amorphous W-Ta-Zr (27 at.% Ta and 25 at.% Zr, balance W)
functional: ML-r2SCAN
remark: a learned potential made the glass
formation energy per atom: 0.3 eV/atom